crystal	space group	system	functional	remark	result
Ru (0001)–zircon-structured HfSiO4 (100) interface	-	-	ML-r2SCAN+rVV10 with HSE06 band edges	-	barrier height Φ_Bn 2.9 eV
Be (0001)–C (111) (diamond type) interface	-	-	ML-r2SCAN+rVV10 with HSE06 band edges	-	barrier height Φ_Bn 4.3 eV
SiTi deposited on a-Al2O3	-	-	ML-DFT-r2SCAN	a learned potential made the glass	work of separation W_sep without relaxation 1.7 J m⁻²
SrZr0.5Sn0.5O3/YScO3 on YAlO3(001)	-	-	an ML model of a dielectric-dependent hybrid+SOC	this method failed a lab check	E_v(SrZr0.5Sn0.5O3) - E_v(YScO3) -0.7 eV
cubic Er2Ir6B	Fm-3m	-	ML-DFT-r2SCAN	4f levels left out	estimated band-gap energy 0.0 eV
orthorhombic La2Ir5Zn5	Cmmm	-	ML-DFT-r2SCAN	-	K_0 153 GPa
glassy In15As27Sb23Te35	-	-	ML-r2SCAN+rVV10	a learned potential made the glass	elastic modulus (E) 28 GPa
YAg/Si (001) Schottky junction, with S segregation	-	-	ML-r2SCAN with HSE06 band edges	this method failed a lab check	barrier height Φ_Bn 0.1 eV
orthorhombic W15NiRu48	Fmm2	W–Ru exchange defect, charge: 0	ML-DFT-r2SCAN	-	ΔE for site exchange of a nearby atom pair -0.2 eV
WNb on amorphous ZrO2	-	-	ML-DFT-r2SCAN	a learned potential made the glass; this method failed a lab check	effective work function 3.9 eV
tetragonal CdZnS2	P-4m2	cadmium-on-zinc antisite (Cd_Zn), in the growth that favours it most	ML-r2SCAN+rVV10 with HSE06 band edges	further charges may be stable	defect formation energy at mid-gap 0.0 eV
NbB2 on BAs(001)	-	-	ML-DFT-r2SCAN	-	interface energy 1.7 J m⁻²